Rough figures, taken from calculations and perturbed at random

According to approximate HSE06, Ca on La's site next to N on O's site in rhombohedral LaAlO3 (space group R-3c) has a transition level above valence band (+4/+3) of 0.2 eV.

According to approximate r2SCAN, diffusion of W-site Ni via W vacancies in bcc W has a migration barrier (in all three dimensions) of 1.96 eV.